Estimates, from a fitted model

For each compound: ML-estimated band gap energy [electron volts]; ML-estimated Debye temperature [K]; ML-estimated atomic volume [Å³]; ML-estimated optical dielectric constant; ML-estimated hardness [HV]
HoFe2O4 0.44, 430, 12.38, 5.2, 722
MgCSN 4.38, 330, 16.25, 3.59, 280
InBaTe3 1.17, 160, 36.5, 7.8, 155
Rb0.25Cs0.75Br 6.85, 150, 39.7, 2.71, 17.3
Zn0.27Mg0.73Sc2O4 5.72, 660, 11.65, 3.69, 1107
Li6AsS5Br 2.79, 320, 19.23, 3.95, 164
Bi4Mn2Sc6Te14Se3 0.30, 190, 28.8, 14.3, 136
NiGa2MnO5 2.96, 490, 10.58, 3.89, 898
Ho5Zn4KTe12 1.26, 170, 30.8, 7.9, 216
CdAl2Se3.3S0.7 3.14, 250, 24.9, 5.3, 242
HGa5Se8 2.43, 230, 23.7, 6.3, 328
CeDy3S6 1.49, 290, 22.9, 6.8, 357
Mg0.1Sr0.9GeN2 3.38, 440, 14.36, 4.77, 1002
K1.06Li2Eu0.94Nb3O10 2.68, 480, 12.34, 4.66, 715
Na3CaB5O10 4.46, 470, 11.44, 2.38, 486
Na2Mg3Si2O8 6.85, 660, 11.15, 2.51, 703
ZnHgS3.25O0.75C4N4 3.44, 180, 19.40, 3.45, 189
RbCa0.08Cd0.92CO3F 5.15, 310, 15.07, 2.48, 218
Mn2PBrO4 5.00, 380, 14.43, 3.19, 353
NbTiCs2Te4 (No. 70) 0.84, 120, 36.7, 6.9, 155
SrTl4Te3 0.77, 130, 33.0, 13.6, 98
Bi2DyClS4 1.38, 220, 23.9, 9.1, 146
CaLa2ZnO5 4.73, 410, 14.09, 4.23, 709
CoY2TeO6 2.65, 380, 13.11, 4.13, 702